Machine-learning estimates, not calculations

We ran surrogate r2SCAN+rVV10 on AuSn (0001)/Ti2O3 (0001) and found that its work per unit area to separate the interface into two free surfaces is 1.84 J/m^2.

When Pt (001) on Si-terminated RuSi (111) is calculated with surrogate r2SCAN+rVV10 (remark: this method has passed no lab check, and failed one on pairs that react), the reversible work per unit area to separate the interface into two free surfaces is 4.57 J/m^2.

When I4/mmm ZrH2(112) on Pm-3m LaZn(110) is calculated with surrogate r2SCAN+rVV10, the work per unit area to separate the interface into two free surfaces is 1.81 J/m^2.

When Cr (110)/Cu (100) is calculated with surrogate r2SCAN+rVV10, the work per unit area to separate the interface into two free surfaces is 3.93 J/m^2.

When LuS (100)/RuAs2 (010) is calculated with surrogate r2SCAN+rVV10 (remark: this method failed a lab check: work of separation), the work per unit area to separate the interface into two free surfaces is 1.9 J/m^2.

When Ag (111) on WSi2 (110) is calculated with surrogate r2SCAN+rVV10 (remark: this method has passed no lab check, and failed one on pairs that react), the reversible work per unit area to separate the interface into two free surfaces is 2.28 J/m^2.

We ran surrogate r2SCAN+rVV10 on Te (10-10)/Al2TiO5 (010) and found that its work per unit area to separate the interface into two free surfaces is 0.31 J/m^2.

When CoB (110)/MgGeAs2 (001) is calculated with surrogate r2SCAN+rVV10 (remark: this method failed a lab check: work of separation), the work per unit area to separate the interface into two free surfaces is 2.55 J/m^2.

We ran surrogate r2SCAN+rVV10 on Ta (110) on CaMoO4 (001) (remark: this method failed a lab check: a work of adhesion's change between two substrates) and found that its reversible work per unit area to separate the interface into two free surfaces is 2.26 J/m^2.

When BaAg5 (11-21)/WTe2 (001) is calculated with surrogate r2SCAN+rVV10, the work per unit area to separate the interface into two free surfaces is 0.83 J/m^2.

When Ti3SiC2 (0001)/Zr5Ge3 (0001) is calculated with surrogate r2SCAN+rVV10, the work per unit area to separate the interface into two free surfaces is 3.78 J/m^2.

We ran surrogate r2SCAN+rVV10 on CrO2 (110)/TmTl (111) and found that its work per unit area to separate the interface into two free surfaces is 3.45 J/m^2.

We ran surrogate r2SCAN+rVV10 on Pbcn W2C(010) on P63/mmc C(0001) and found that its work per unit area to separate the interface into two free surfaces is 1.07 J/m^2.

We ran surrogate r2SCAN+rVV10 on Pb (001) on BeO (10−10) (remark: this method failed a lab check: a work of adhesion's change between two substrates) and found that its reversible work per unit area to separate the interface into two free surfaces is 0.37 J/m^2.

We ran surrogate r2SCAN+rVV10 on Mn2Au (110)/HoRh (110) and found that its work per unit area to separate the interface into two free surfaces is 2.6 J/m^2.

When CoSn2 (101)/Rh (111) is calculated with surrogate r2SCAN+rVV10, the work per unit area to separate the interface into two free surfaces is 3.19 J/m^2.

When BaNbO3 (100)/hexagonal CuAlO2 (10-10) is calculated with surrogate r2SCAN+rVV10 (remark: this method failed a lab check: work of separation), the work per unit area to separate the interface into two free surfaces is 1.04 J/m^2.

We ran surrogate r2SCAN+rVV10 on RbLaSe2 (10-14)/BaF2 (110) and found that its work per unit area to separate the interface into two free surfaces is 0.65 J/m^2.

We ran surrogate r2SCAN+rVV10 on Gd2BiO2 (001)/Hg3S2Cl2 (100) (remark: this method failed a lab check: work of separation) and found that its work per unit area to separate the interface into two free surfaces is 2.79 J/m^2.

When P63/mmc Ti3SiC2(0001) on I41/amd WB(001) is calculated with surrogate r2SCAN+rVV10, the work per unit area to separate the interface into two free surfaces is 5.33 J/m^2.

When I-43d Bi4Si3O12(110) on P42/nmc HfO2(100) is calculated with surrogate r2SCAN+rVV10, the work per unit area to separate the interface into two free surfaces is 1.4 J/m^2.

We ran surrogate r2SCAN+rVV10 on BeF2 (10-10)/BaAl2O4 (10-10) and found that its work per unit area to separate the interface into two free surfaces is 2.02 J/m^2.

When LaMg (100)/ZrRh3 (111) is calculated with surrogate r2SCAN+rVV10, the work per unit area to separate the interface into two free surfaces is 3.27 J/m^2.

We ran surrogate r2SCAN+rVV10 on OsP2 (010)/SnS2 (0001) and found that its work per unit area to separate the interface into two free surfaces is 0.12 J/m^2.